Estimates, from a fitted model

Table. ML-estimated work function [electron volts].
ZnCrSeF = 4.57
VFe0.95Sb0.2P0.8 = 4.32
Ge2Re = 4.81
Te3Y2 = 4.56
C6Y = 4.58
W3Si0.9Co0.1 = 4.69
AuIr = 5.27
HfO0.53Se1.47 = 4.99
Si3Te4 = 4.83
TbTeCl = 4.63
Ce0.5Ca0.5B6.2 = 2.81
Ba0.1Na0.9 (Im-3m, No. 229) = 2.54
Ge2In2Se5 = 5.02
Cl11Mn5Tl = 4.78
LuC0.8372N0.0728 = 3.03
Ba3In4Ir3O23Si4 = 4.75
As0.99Ge0.01 = 4.74
Tm1.32Ca3.68Ge4 = 2.74
KTa3 = 2.74
Mg0.0232Sr0.0058Hf0.029Al0.942N = 4.83
GeTa3 = 4.17
Pr2NiGe2 = 3.19
Bi2NiO4 = 5.15
AsMnTe3 = 4.82